Estimates from a network trained on simulations.

We ran ML-r2SCAN+rVV10 on amorphous B51C28N21 (at.%, ρ = 1.877 g/cm³) (remark: a learned potential made the glass) and found that its Young modulus is 170 GPa.
When amorphous (ZnO)0.5(SnO2)0.4(ZrO2)0.1 is calculated with ML-r2SCAN+rVV10 (remark: a learned potential made the glass), the Young modulus is 116 GPa.